Surrogate-model predictions for real and hypothetical materials.

C2 Cr1 Pd4 V3 (space group R-3m) was studied in ML-r2SCAN, where its D(EF) equals 0.74 per eV per atom. C4H10CdN2Se10 (space group C2/c) was studied in ML-r²SCAN+SOC, where its spin splitting of the conduction band equals 0.0 meV. CaAl2O4 (space group Fd-3m) was studied in ML-r2SCAN, where its Debye temperature θD from the average phonon frequency equals 816 K. Within ML-r²SCAN with HSE06 band edges, a MgCu2/3C-SiC(110) Schottky junction (remark: this method failed a lab check) is found to have a p-type Schottky barrier of 1.51 eV.